Learned estimates of DFT results for real and hypothetical materials.

When Co5 Sn4 Zr4 (space group P-43m) is calculated with ML-DFT (r2SCAN), the imaginary part of the interband dielectric function at 2 eV is 21.5.